ML estimates for materials that may not exist:

(010)-oriented monoclinic CaLu₃SiN₅ surface (Cm) / ML-r2SCAN / ionization potential 3.34 eV
(110)-oriented monoclinic ScLa₃O₆ surface (C2/c) / ML-r2SCAN / ionization potential 4.73 eV